Values estimated by a neural network (not first-principles results).

| Formula | Symmetry | Method | B/G |
|---|---|---|---|
| ScSr3Zn4 | P4/mmm, #123 | ML-r2SCAN | 1.57 |
| Br5Fe4Y4 | C2/m, #12 | ML-r2SCAN+rVV10 | 1.78 |
| Ir5Pd5Sc2 | C2/m, #12 | ML-r2SCAN | 2.31 |
| Ca2Ru2Ga2C | C2/m | ML-r2SCAN | 1.92 |
| Li2O6PV | Pna21, #33 | ML-r2SCAN | 1.63 |
| Ca2WO4 | Pnma | ML-r2SCAN+rVV10 | 2.43 |
| Cu3Li7MgPb3 | I4, #79 | ML-r2SCAN | 1.75 |
| HfCoAu2 | Pmmn | ML-r2SCAN | 2.89 |
| Sr2CaRh2 | Immm | ML-r2SCAN | 2.24 |
| ordered LaAl0.5In0.5AuN | Cmmm, #65 | ML-r2SCAN | 2.42 |
| Ga2HfPt3 | Fmm2, #42 | ML-r2SCAN | 2.77 |
| Zr21Ti26In24Co | Pnma | ML-r2SCAN | 1.88 |
| Ag4Ba8CuP2PtRu | I-4m2, #119 | ML-r2SCAN | 2.28 |
| CrGe2Zn2 | P4/mbm, #127 | ML-r2SCAN | 2.00 |
| Fe2N10Nb4Y | P4/nmm, #129 | ML-r2SCAN | 2.07 |
| MgNb2S4 | Imm2, #44 | ML-r2SCAN | 1.97 |